# Surrogate-model predictions

When the Ga₀.₃₁₂₅In₀.₆₈₇₅As/Al₀.₅In₀.₅As interface, (001) orientation, at the in-plane lattice constant of InAs is calculated with ML-HSE06 + spin-orbit coupling (remark: this method failed a lab check), the CBM of In₀.₅Al₀.₅As relative to In₀.₆₈₇₅Ga₀.₃₁₂₅As is 0.61 eV. We ran ML-HSE06 + spin-orbit coupling on In0.375Al0.5Ga0.125As0.5625P0.4375/In0.1875Al0.8125P on ZnS0.8125Se0.1875(110) (remark: this method failed a lab check) and found that its CBM of In₀.₁₈₇₅Al₀.₈₁₂₅P relative to In₀.₃₇₅Al₀.₅Ga₀.₁₂₅As₀.₅₆₂₅P₀.₄₃₇₅ is -0.07 eV.